Approximate values from a learned model (not first-principles results):

Calculations on CsErZnTe3 in Cmcm with ML-r²SCAN and r²SCAN+rVV10 yield an electronic dielectric constant of 6.1.